Surrogate-model predictions

The first-neighbour pair formed by a single Fe interstitial and N substituting for O in monoclinic ZrO2 in P21/c was studied in estimated HSE06, where its fixed-charge binding energy (q = +5) equals -0.47 eV.

Within ML-estimated HSE06, a Li_i interstitial beside zirconium on the silicon site in beta-Si3N4 in P63/m is found to have an energy released by the reaction Zr_Si(-1) + Li_i(+1) → Zr_Si–Li_i(0) of 1.11 eV.

The vanadium interstitial paired with In at the Sn position in cassiterite (SnO$_{2}$) was studied in ML-HSE06, where its binding energy (positive if they attract) (between neutral defects) equals 3.07 eV.

A single O atom replacing N and the Si-on-N substitution on neighbouring sites in wurtzite AlN was studied in surrogate HSE06, where its E_B (neutral) equals 3.49 eV.

Within ML-HSE06, Mg substituting for Zn and Ta occupying one In site on neighbouring sites in InGaZnO4 in P2/m (an ordered alloy) is found to have an association energy for Mg_Zn(0) + Ta_In(+2) → Mg_Zn–Ta_In(+2) of 0.06 eV.

Within surrogate HSE06, Hf in place of one Ga atom next to a P_Ga substitution in zinc-blende GaAs is found to have a pair binding energy at total charge +3 of -0.51 eV.

An interstitial N atom directly beside an extra N atom between lattice sites in β-Ga2O3 was studied in surrogate HSE06, where its binding energy (positive if they attract) (between neutral defects) equals 1.74 eV.

Mo substituting for La directly beside the Cl interstitial in hexagonal La2O3 in P-3m1 was studied in surrogate HSE06, where its binding energy of the pair in charge state +1 equals 1.05 eV.

Within ML-estimated HSE06, the As_O-Lu_Hf pair in monoclinic HfO2 is found to have a pair binding energy (As_O(+5) + Lu_Hf(-1) → As_O–Lu_Hf(+4)) of 1.51 eV.

The Li-on-W substitution paired with S occupying one W site at nearest-neighbour distance in 2H-WS2 in P63/mmc was studied in ML-predicted HSE06, where its binding energy (positive if they attract) (between neutral defects) equals 1.1 eV.

Within ML-estimated HSE06, a complex of Mg at an Al site and P substituting for O in θ-Al2O3 is found to have a binding energy (positive if they attract) (between neutral defects) of 2.54 eV.

Within ML-HSE06, the Re_Si-V_Si complex in hafnon (HfSiO4) is found to have a charge-conserving binding energy for Re_Si(-1) + v_Si(-4) → Re_Si–v_Si(-5) of -0.83 eV.